Machine-learning estimates, not calculations

3C-SiC, boron substitutional on carbon neighboring an iron substitutional on carbon
functional: ML-DFT-HSE06
binding energy Eb (positive = bound) for (B_C-Fe_C)′ formed from B_C′ + Fe_C^×: 0.27 eV

polar orthorhombic HfO2 in Pca21, phosphorus substitutional on hafnium neighboring a lithium interstitial defect
functional: surrogate DFT-HSE06
binding energy Eb (positive = bound) for (P_Hf-Li_i)^× formed from P_Hf′ + Li_i^•: 0.94 eV

hexagonal GaN in P63mc, ruthenium hopping between interstitial positions, wurtzite, +1 charge state
functional: ML-estimated DFT-r2SCAN
migration barrier: 1.22 eV